- Be$_2$SnSiAs$_4$ (space group I$\bar{4}$): ML-r²SCAN+rVV10 compression modulus 76 GPa
- CaIn3O3 (space group P4/nmm): ML-r2SCAN meta-GGA estimated band gap 0.00 eV
- non-crystalline Si–Y–Sr–O–N (18.7 at.% Si, 12.9 at.% Y, 10 at.% Sr, 41.4 at.% O and 16.9 at.% N): ML-r2SCAN meta-GGA (remark: a learned potential made the glass) formation energy per atom -2.74 eV per atom
- AgNb$_{14}$O$_{36}$ (space group Immm): ML-r2SCAN meta-GGA compression modulus 192 GPa
- MnAs$_2$Ir$_3$Br$_6$ (space group P$\bar{1}$): ML-r²SCAN+rVV10 m$_h$* 2.70 m_e
- non-crystalline In$_{33.3}$Ca$_{8.3}$O$_{58.3}$: ML-r²SCAN+rVV10 (remark: a learned potential made the glass) ρ 6.16 g/cc
- C$_{12}$H$_{18}$F$_4$ (space group Cc): ML-r²SCAN+rVV10 m$_h$* 9.4 m_e
- a-NiNbP (atomic ratio Ni:Nb:P = 52:11:37): ML-r2SCAN meta-GGA (remark: a learned potential made the glass; the modulus is about 15% above a fully relaxed glass's) Young's modulus (Y) 136 GPa